# ML estimates for possibly hypothetical materials

Within ML-r2SCAN+rVV10 with HSE06 band edges, monolayer ZrSe2 on Cd(10-10) (remark: this method failed a lab check) is found to have a Schottky barrier height for electrons of 0.23 eV.